Q: What does ML-r2SCAN and r2SCAN+rVV10 give for Na₄HfSe₄ (space group #137)?
A: The static dielectric constant is 6.6.

Q: What does ML-r2SCAN+rVV10 give for Cmcm ScSi(001) on C2/m Gd3BiO3(100) (remark: this method failed a lab check)?
A: The work of separation is 1.37 J/m².

Task: estimate the ML-r²SCAN result for Nb2SnB3 (space group Cmmm).
Answer: shear modulus 89 GPa

Q: What does ML-r²SCAN give for LiCa₄CuAs₂O₁₂ (space group #87)?
A: The electron effective mass is 3.5 electron masses.

Q: What does ML-r2SCAN+rVV10 with HSE06 band edges give for rhombohedral GeTe(11-20) covered by hexagonal WC(10-10) (remark: this method failed a lab check)?
A: The electron barrier is 0.65 eV.

Q: What does ML-r²SCAN give for Rb₈AuIn₁₁ (space group #176) (remark: without LO-TO splitting)?
A: The highest zone-center phonon is 173 cm⁻¹.

Task: estimate the ML-r²SCAN result for In₃Al₂F₉ (space group #167).
Answer: hole mass 4.9 m_e

Task: estimate the ML-r2SCAN with HSE06 band edges result for Cl on O's site in LiGaW2O8 (space group P2/c) (in the growth that favours it most) (remark: further charges may be stable).
Answer: formation energy with Fermi level in mid gap 0.86 eV

Task: estimate the ML-r2SCAN+rVV10 result for Sr4ZnBi2P2 (space group C2/m).
Answer: estimated band gap 0.00 eV

Q: What does an ML model of the study of adsorption in HSE06 (starting from r2SCAN's structures) give for the (10-10) facet of NaNi₄Zn (space group #180)?
A: The adsorption energy of COOH by HSE06 is -1.80 eV.

Task: estimate the ML-DD-RSH-CAM result for Si incorporated on the As sublattice (Si_As) in MgAs₂ (space group #98) (remark: further charges may be stable).
Answer: transition level above valence band (0/-1) 0.71 eV

Task: estimate the ML-r2SCAN with hybrid band edges result for the GaN/HfSrO₃ interface (remark: a learned potential made the glass; this method failed a lab check).
Answer: electron barrier 1.82 eV

Q: What does ML-r²SCAN give for VWPd₁₄ (space group #123)?
A: The estimated band gap is 0.00 eV.

Task: estimate the ML-r²SCAN result for the (10-10) facet of TiTcC₂ (space group #194).
Answer: work function 4.21 eV

Task: estimate the ML-r²SCAN result for glassy Mo-Si (22 at.% Si, balance Mo) (remark: a learned potential made the glass; the modulus is about 15% above a fully relaxed glass's).
Answer: Young's modulus 198 GPa

Q: What does ML-HSE give for Pb₆Cu₂S₇ (space group #19)?
A: The estimated band gap is 1.55 eV.

Q: What does ML-r2SCAN with hybrid band edges give for amorphous Al2Mg2O5 on InP (remark: a learned potential made the glass; this method failed a lab check)?
A: The electron barrier is 2.51 eV.

Task: estimate the ML-r²SCAN result for a neutral N vacancy (V_N) in YTa₃N₆ (space group #6) (in the nitrogen-rich limit).
Answer: formation energy 1.08 eV

Task: estimate the ML model of the study of adsorption in HSE06+D4 (starting from r2SCAN's structures) result for the (111) facet of Pt₂Se (space group #62).
Answer: adsorption energy of C by HSE06+D4 2.62 eV

Task: estimate the ML-r2SCAN+U result for Sr10Cu5Te4MoO30 (space group I4/m).
Answer: estimated band gap 1.52 eV

Task: estimate the ML-r²SCAN result for Ca6Bi2S9 (space group P1).
Answer: shear modulus 29.9 GPa

Q: What does ML-r2SCAN+rVV10 with HSE06 band edges give for R-3 La4Ti3O12(10-14) on I-4 Cu2ZnSnSe4(001), fit 2?
A: The valence offset (film less substrate) is -2.50 eV.

Task: estimate the ML-r2SCAN with HSE06 band edges result for Lu incorporated on the Si sublattice (Lu_Si) in AlSi₂C₂N (space group #186) (remark: further charges may be stable).
Answer: transition level above valence band (0/-1) 0.65 eV

Q: What does ML-r²SCAN give for the (10-2) facet of CaScAlSiO₆ (space group #14)?
A: The surface energy is 1.26 J/m².